# Output of a DFT surrogate for known or invented materials (not first-principles results)

## film of CaF2(110) on SrN2O6(110), coincidence cell 2
ML-r2SCAN+rVV10 results
remark: this method failed a lab check
work of interfacial separation: 0.6 J m-2

## Rb2TlF3 (No. 12)
ML-r2SCAN results
bulk elastic modulus: 27 GPa

## Cu2WO4 (P-1), Nb on W's site
ML-HSE06 results
remark: further charges may be stable
E(0/-) - E_VBM: 0.7 eV

## TiAl3(001) on top of Cu2O(111)
ML-r2SCAN+rVV10 with HSE06 band edges results
remark: this method failed a lab check
Schottky barrier height for electrons: 0.7 eV